Estimates for ideal, clean interfaces

Q: What does ML-r2SCAN+rVV10 give for Cr$_3$C$_2$(100) (Pnma)/Al$_2$O$_3$(100) (C2/m) (remark: this method failed a lab check: work of separation)?
A: The W$_{sep}$ is 1.75 J/m².

Q: What does ML-r2SCAN+rVV10 give for LaZn(100) (Pm-3m)/TiAl$_3$(101) (I4/mmm)?
A: The W$_{sep}$ is 2.96 J/m².

Q: What does ML-r2SCAN+rVV10 give for CoSn(0001) (P6/mmm)/PbSe(100) (Fm-3m) (remark: this method failed a lab check: work of separation)?
A: The W$_{sep}$ is 1.68 J/m².

Q: What does ML-r2SCAN+rVV10 give for NiAl(110) (Pm-3m)/NaErS$_2$(10-14) (R-3m) (remark: this method failed a lab check: work of separation)?
A: The W$_{sep}$ is 0.87 J/m².

Q: What does ML-r2SCAN+rVV10 give for I4/mcm CuAl2(211) on R-3m KLaS2(10-14) (remark: this method failed a lab check: work of separation)?
A: The W$_{sep}$ is 0.89 J/m².

Task: estimate the ML-r2SCAN+rVV10 result for MgF$_2$(100) (P4$_2$/mnm)/Rb$_2$S(110) (Fm-3m).
Answer: W$_{sep}$ 0.54 J/m²

Q: What does ML-r2SCAN+rVV10 give for Sb(01-15) (R-3m)/HoTe(100) (Fm-3m)?
A: The W$_{sep}$ is 0.78 J/m².

Q: What does ML-r2SCAN+rVV10 give for Cu(001) on V2C(110) (ζ-Fe2N structure) (remark: this method has passed no lab check, and failed one on pairs that react)?
A: The W$_{sep}$ is 3.52 J/m².